Values estimated by a neural network for materials that may not exist.

Q: What does ML-r²SCAN+rVV10 give for Sr2ZnTe3 (space group Pnma)?
A: The effective mass of holes is 0.71 m₀.

Q: What does ML-r²SCAN+rVV10 with HSE06 band edges give for As on S's site in AgBiP2S6 (space group P-1) (remark: further charges may be stable)?
A: The (0/−1) defect level above the top of the valence band is 0.69 eV.